Estimates for ideal, clean interfaces

Formula  Functional  Work of separation W$_{sep}$ [J m-2]
Mo$_2$B (101) (I4/mcm) on ThNi$_2$ (10$\bar{1}$0) (P6/mmm)  surrogate r2SCAN+rVV10  5.18